crystal	symmetry	method	modulus of elasticity in shear [GPa]
Ce7O12	R-3	ML-r2SCAN+U	59
Mg3Ti3Co	Amm2	ML-r²SCAN	35.7
TaIrSi	F-43m	ML-r²SCAN	96
Mg6ZnHgBi4As4	P-1	ML-r²SCAN	17.8
AgBe2AlSe4	I-4	ML-r²SCAN	32.8
Ga4Hf3O12	C2/m	ML-r²SCAN	75
CaCuBaTe3	P21/m	ML-r2SCAN+rVV10	14.1
GdCu4Al8	I4/mmm	ML-r²SCAN	75
Tb3AgGeSe7	P63	ML-r²SCAN	26.9
Ti2V3FeIrRh2	F-43m	ML-r²SCAN	92
LaIrSbO6	P312	ML-r²SCAN	51
Sc3Nb5In12Ga18O2	P4/mmm	ML-r²SCAN	38.2
Ba2Au3InBi4	P-4m2	ML-r2SCAN+rVV10	14.3
Cu4Pb3SiO12	Pmm2	ML-r2SCAN+rVV10	37.3
CsYIr3Ru3Pt	I-4m2	ML-r²SCAN	51
TiB2S5	Pbam	ML-r²SCAN	22.7